Compound & Space group & Case & Theory & Remark & Result \\
\hline
Ag1 Cs1 O1 & I4/mmm, no. 139 & $\mathrm{C_{O}}$ defect & ML-r2SCAN+rVV10 with HSE06 band edges & further charges may be stable & transition level above valence band (0/-1) 2.45 eV \\
FrAl5S8 & C2/m & - & ML-r2SCAN+rVV10 & - & hole mass 1.14 m_e \\